Surrogate-model predictions

Co migration by the interstitial mechanism in SiGe (space group F-43m) (ordered zinc-blende, charge 0) was studied in ML-HSE06, where its migration barrier equals 0.39 eV.

Within surrogate HSE06, a complex of a Ba_Ga substitution and the N vacancy in wurtzite GaN (space group P63mc) is found to have a binding energy (positive if they attract) (between neutral defects) of 4.22 eV.

A complex of antimony in place of one gallium atom and a Cl_i interstitial in zinc-blende GaAs (space group F-43m) was studied in surrogate HSE06 (remark: shallow levels aren't counted), where its thermodynamic +3/+1 level above the valence band equals 0.06 eV.

One Cu atom in an interstitial position with an empty O lattice site as its nearest neighbour in corundum (Al2O3) was studied in ML-HSE06, where its complex binding energy for total charge 0 equals 2.91 eV.

Within ML-predicted HSE06, Hf on the Y sublattice with Se at a site normally held by O as its nearest neighbour in cubic Y2O3 is found to have a fixed-charge binding energy (q = 0) of 0.59 eV.

Within ML-r2SCAN, N-site C with an adjacent N vacancy in the 0 charge state in Si3N4 (β-phase) is found to have a migration energy of 5.12 eV.

Within estimated HSE06, one C atom in place of a host O atom next to the Co interstitial in monoclinic HfO2 is found to have a charge-conserving binding energy for C_O(+4) + Co_i(+2) → C_O–Co_i(+6) of -1.18 eV.

A nearest-neighbor pair of a V_Si vacancy and Lu on the Si site in α-quartz SiO2 (space group P3221) was studied in ML-predicted HSE06, where its neutral-state association energy equals 3.47 eV.

Within ML-HSE06, Zr occupying one In site paired with Ga at a site normally held by P at nearest-neighbour distance in zinc-blende InP (remark: shallow levels aren't counted) is found to have a transition level for +2/+1 relative to the VBM of 0.17 eV.

K at an interstitial site directly beside Ti occupying one In site in bixbyite In2O3 (space group Ia-3) was studied in surrogate HSE06, where its pair binding energy at total charge +2 equals -0.19 eV.

Within ML-estimated r2SCAN, diffusing Ru interstitials [0] in BeO (wurtzite) is found to have an activation energy for migration of 1.06 eV.

The first-neighbour pair formed by As at a site normally held by Ge and the Cu_i defect in germanium was studied in surrogate HSE06 (remark: shallow levels aren't counted), where its transition level above valence band (+2/0) equals 0.55 eV.